Within ML-r2SCAN+rVV10 with HSE06 band edges, tellurium-site iodine in rhombohedral GeTe (R3m, no. 160) (remark: further charges may be stable) is found to have a transition level above valence band (+1/0) of 0.72 eV.
P63/mmc ScTe(10-11) on P63mc PbI2(0001) [4H polytype] was studied in ML-r2SCAN+rVV10 (remark: this method failed a lab check), where its work of separation equals 0.69 J/m².
Within ML-r2SCAN, orthorhombic tin silver selenide (SnAg2Se) (Pnma, no. 62) is found to have a plasma frequency of 1.63 eV.
an Y0.5Bi0.5Al0.25In0.75O3/LaAl0.5Sc0.5O3 heterostructure on a (001) KTaO3 substrate was studied in an ML model of a dielectric-dependent hybrid + spin-orbit coupling (remark: this method failed a lab check), where its hole barrier from the first layer into the second equals 0.94 eV.
Within ML-r2SCAN, tetragonal GaV8BTeAsC4 (I4/mmm, no. 139) is found to have a bulk modulus of 168 GPa.
cubic manganese iridium selenide (MnIr2Se4) (Fd-3m, no. 227) was studied in ML-r2SCAN, where its shear modulus equals 38.6 GPa.
the AuCu/AlGaN2(000-1) interface was studied in ML-r2SCAN, where its interface energy equals 1.85 J/m².
Within ML-r2SCAN with HSE06 band edges, RhO2 on GaAs(001) (remark: this method failed a lab check) is found to have an electron barrier of 1.10 eV.
tetragonal Al2Ge5Sb15Te6Se12 (I4/mmm, no. 139) was studied in ML-r2SCAN+rVV10, from the Fermi surface, where its mean plasma frequency equals 2.79 eV.
Within an ML model of a learned potential, melt-quenched amorphous Mg0.47Si0.25Y0.24Ti0.04O1.41 is found to have a density of 3.56 g/cm³.
Within ML-r2SCAN+rVV10 with HSE06 band edges, Pd(111) on a SrCaSn(001) substrate (remark: this method failed a lab check) is found to have an electron barrier of 0.53 eV.
Within ML-r2SCAN+rVV10, a (201)-oriented surface of monoclinic sodium vanadium tungsten selenide (Na5VWSe8) (C2, no. 5) is found to have a surface energy of 0.27 J/m2.
orthorhombic sodium indium arsenide (Na3InAs2) (Ibam, no. 72) was studied in ML-r2SCAN, where its electronic permittivity equals 7.88.
Within ML-HSE06, monoclinic Hg3Sr3P2S13 (C2/c, no. 15) is found to have an electronic permittivity of 5.11.
trigonal Nb2RhSr2TlO9 (P-3m1, no. 164) was studied in ML-r2SCAN, where its shear modulus equals 97 GPa.
cubic cesium tin molybdenum oxide (Cs2SnMoO6) (Fm-3m, no. 225) was studied in ML-r2SCAN, where its bulk modulus equals 155 GPa.